Estimates, from a fitted model

# ML-estimated Debye temperature θ_D [K]; ML-estimated Young's modulus [GPa]; ML-estimated bulk modulus [GPa]; ML-estimated room-temperature thermal conductivity [W/m·K]
YNb₂ = 201, 63, 110, 13.3
BaSiP = 288, 73, 46, 2.30
EuOs₂ = 213, 160, 170, 11.2
SrSi₃Ru (No. 107) = 376, 138, 90, 15.6
LaRh₀.₆Cu₀.₄In₅ = 229, 88, 69, 34.2
V₀.₁₁Ta₀.₈₉ = 252, 177, 190, 31.9
W₃NO₉ = 317, 124, 90, 2.84
Ga₂Te₈Mo₄ = 205, 64, 48, 2.44